Surrogate-model predictions

ML-HSE06 predicts that a defect pair of a Mo dopant on a Ga site and a S dopant on an O site in beta-Ga2O3 (C2/m) has a binding energy (positive if they attract) (Mo_Ga(+3) + S_O(+2) → Mo_Ga–S_O(+5)) of -1.44 eV.
ML-predicted HSE06 predicts that a defect pair of a Be interstitial defect and a Be interstitial defect in alpha-GaN has a binding energy (positive if they attract) (Be_i(+2) + Be_i(+2) + 3 e⁻ → Be_i–Be_i(+1)) of -0.05 eV.
surrogate HSE06 gives a defect pair of a Nb dopant on a Hf site and a P dopant on a Hf site in baddeleyite-type HfO2 a binding energy (positive if they attract) (Nb_Hf(-1) + P_Hf(-3) → Nb_Hf–P_Hf(-4)) of -0.19 eV.
estimated HSE06 predicts that a defect pair of an Al dopant on a W site and a La dopant on a W site in 2H-WSe2 has a binding energy (positive if they attract) (Al_W(0) + La_W(+1) → Al_W–La_W(+1)) of 1.36 eV.
ML-predicted HSE06 gives a defect pair of a Be dopant on an Al site and a Mo dopant on an Al site in alpha-Al2O3 (R-3c) a binding energy (positive if they attract) (Be_Al(-1) + Mo_Al(+2) → Be_Al–Mo_Al(+1)) of 1.22 eV.
ML-HSE06 predicts that a defect pair of a Ti dopant on an Al site and a Ni interstitial defect in wurtzite AlN has a binding energy (positive if they attract) (Fermi level at the conduction band's bottom) of 0.67 eV.
ML-HSE06 predicts that a defect pair of K at a substitutional site and P at a substitutional site in diamond cubic Si (Fd-3m) has a binding energy (positive if they attract) (K_Si(-2) + P_Si(+1) → K_Si–P_Si(-1)) of 1.74 eV.
ML-predicted HSE06 gives C on Ti's site next to Ti on O's site in anatase TiO2 (I41/amd) a binding energy (positive if they attract) (C_Ti(0) + Ti_O(+2) → C_Ti–Ti_O(+2)) of 2.75 eV.
ML-HSE06 predicts that a defect pair of a Na dopant on a Ga site and an Y dopant on a Ga site in zincblende GaP (F-43m) has a binding energy (positive if they attract) (Fermi level at mid-gap) of -0.02 eV.
ML-HSE06 predicts that a defect pair of F at a substitutional site and In at a substitutional site in α-Ge has a binding energy (positive if they attract) (F_Ge(+1) + In_Ge(-1) → F_Ge–In_Ge(0)) of 1.52 eV.
ML-HSE06 gives a defect pair of a Mg dopant on a Ga site and a W dopant on a Ga site in zincblende GaAs (F-43m) a binding energy (positive if they attract) (Mg_Ga(-1) + W_Ga(+1) → Mg_Ga–W_Ga(0)) of 0.35 eV.
estimated HSE06 predicts that B on Zr's site next to interstitial Co in HfZrO4 (Pc) (an ordered alloy) has a binding energy (positive if they attract) (Fermi level at mid-gap) of 1.76 eV.